Machine-learning estimates for materials that may not exist (not simulated directly):

We ran ML-r2SCAN meta-GGA on ZnCdGe2P4 (space group #82) (remark: without LO-TO splitting) and found that its highest phonon wavenumber at q = 0 (without LO–TO splitting) is 390 cm^-1.